These calculated values have been blurred a little, so none is exact

diamond cubic Si, nearest-neighbor As_Si–Cᵢ pair by approximate HSE06 => binding energy of the complex (Fermi energy at the conduction band edge, positive means attraction) 0.63 eV
4H-SiC (space group P63mc), Al on Si's site next to Be on Si's site by approximate HSE06 => binding energy of the complex ((Al_Si-Be_Si) (q = -3) from Al_Si (q = -1) + Be_Si (q = -2), positive means attraction) -1.09 eV